README: all listed values are machine-learned estimates of what the stated method would give and should not be cited as calculations or measurements. Some random noise has been added.

Surrogate HSE puts the interstitial trapping energy (energy before capture minus energy after, neutral charge states throughout) for an extra F atom between lattice sites attached to a vacancy whose nearest neighbours include four As in germanium at 0.6 eV.
What does surrogate HSE give for the binding energy (positive if they attract) (between neutral defects) of a vanadium interstitial defect complexed with a Ti interstitial defect in α-quartz GeO<sub>2</sub> (P3<sub>1</sub>21, No. 152)? 0.3 eV.
Density functional theory with surrogate r2SCAN+rVV10 puts the work of separation (relaxed, with the impurity staying on whichever surface gives the lower energy) for a layer of Cd (0001) on a substrate of B-ended AlB2 (0001) with 11.0 N atoms per square nanometre sandwiched between them (remark: this method has passed no lab check, and failed one on pairs that react) at 0.8 J/m2.
The surrogate r²SCAN data give the segregation energy (energy change on moving the dopant from inside the semiconductor to its most stable interface site) for the P-on-Si substitution at the Si (111) face beneath a layer of Rh (fcc) (remark: an idealized interface) as -0.9 eV.
With the surrogate r²SCAN functional, the segregation energy for the NbCr2/Si (100) interface with one As atom in place of a host Si atom (remark: an idealized interface) works out to -0.64 eV.
The segregation energy (final minus initial energy as the dopant leaves the semiconductor interior for the best interface site) for a single B interstitial at the interface of HfGe on Si (110) (remark: an idealized interface), according to surrogate r²SCAN, is -3.3 eV.
We report the surrogate HSE complex binding energy (positive means attraction) for neutral defects for Ag on B's site next to interstitial Ta in BN (F-43m) as 4.87 eV.
